Rough figures, taken from calculations and perturbed at random

With approximate HSE06, we obtain for the O interstitial adjacent to one O atom in an interstitial position in β-Ga2O3 (remark: O_i–O_i(-4) may not be converged) a stabilization energy of the pair in O_i(-2) + O_i(-2) → O_i–O_i(-4) of -0.27 eV. Calculations on Y on Hf's site next to Y on Hf's site in HfO2 [Pca21] with approximate HSE06 yield a binding energy for E_F pinned at mid-gap of -0.36 eV. Calculations on a Cl_O substitution paired with a F_i interstitial in monoclinic ZrO2 [P21/c] with approximate HSE06 (remark: F_i(+1) can rearrange into a lower defect; F_i can rearrange into a lower defect) yield a binding energy for Cl_O(+1) + F_i(+1) → Cl_O–F_i(+2) of 1.93 eV. With approximate HSE06, we obtain for substitutional B on the Al sublattice paired with Li in place of one Al atom in wurtzite AlN a binding energy (positive if they attract) (B_Al(0) + Li_Al(0) → B_Al–Li_Al(0)) of 0.36 eV. Calculations on the B_C-N_C pair in cubic diamond (C) with approximate HSE06 yield a binding energy (Fermi level at the valence band's top) of 2.48 eV. With approximate HSE06, we obtain for the 1NN complex of a single Ti atom replacing Si with the C interstitial in 4H-SiC [P63mc] a complex binding energy, Ti_Si(0) + C_i(+2) → Ti_Si–C_i(+2) of 0.81 eV. Calculations on the Al_Si-N_O complex in α-quartz SiO2 with approximate HSE06 yield a CBM-referenced depth of ε(-1/-2) of 2.48 eV. Calculations on Hf at a Ge site paired with substitutional P on the Ge sublattice in alpha-quartz GeO2 [P3121] with approximate HSE06 yield a binding energy with pair and constituents neutral of 0.34 eV. Calculations on the Al_Zn–V_Zn complex, q = -1 in zinc-blende ZnSe with approximate r2SCAN yield a kinetic barrier to long-range diffusion (in all three dimensions) of 1.4 eV. With approximate HSE06, we obtain for the nearest-neighbour configuration of Y substituting for Al and the Al vacancy in alpha-Al2O3 (remark: the host may rearrange around Y_Al–v_Al(+3); Y_Al–v_Al can rearrange into a lower defect; v_Al(+2) can rearrange into a lower defect; the host may rearrange around v_Al(+2); v_Al can rearrange into a lower defect) a defect-pair binding energy for Y_Al(+1) + v_Al(+2) → Y_Al–v_Al(+3) of 0.61 eV. With approximate HSE06, we obtain for one N atom in place of a host Se atom and one P atom in place of a host Se atom side by side in bulk 2H-WSe2 a position of the 0/-1 level above the VBM of 0.56 eV. Calculations on the Mg_Ga-N_P complex in cubic GaP with approximate HSE06 yield a binding energy of the neutral pair of 1.28 eV.